{"compound": "non-crystalline GaAsSbSe (atomic ratio Ga:As:Sb:Se = 22:11:13:54)", "method": "an ML model of a learned potential", "density ρ [g/cm³]": 4.84}
{"compound": "PoTe3O12", "space_group": "#148", "method": "ML-r2SCAN+rVV10", "shear modulus [GPa]": 103}
{"compound": "Rh5P6Ga", "space_group": "#10", "method": "ML-DFT-r2SCAN", "plasma energy [eV]": 3.13}
{"compound": "(0001) Ca2PdZn surface", "space_group": "#194", "method": "ML-r2SCAN+rVV10", "specific surface energy [J m-2]": 0.47}
{"compound": "(110) CaTaO4 surface", "space_group": "#2", "system": "from the bulk band edges", "method": "ML-DFT-HSE06", "IP [eV]": 7.25}
{"compound": "non-crystalline Hf20.4Zr5.6Si4.3Ta2.6O67.1", "method": "ML-r2SCAN+rVV10", "remark": "a learned potential made the glass", "density ρ [g/cm³]": 7.77}
{"compound": "rhombohedral InSe (0001)/ThS2 (011)", "method": "ML-r2SCAN+rVV10 with HSE06 band edges", "hole barrier from the film into the substrate [eV]": 0.23}
{"compound": "Ga0.9375In0.0625As–In0.5Ga0.5As0.875P0.125 heterointerface on GaAs(001)", "method": "ML-HSE06 with spin–orbit coupling", "remark": "this method failed a lab check", "electron barrier from the first layer into the second layer [eV]": -0.20}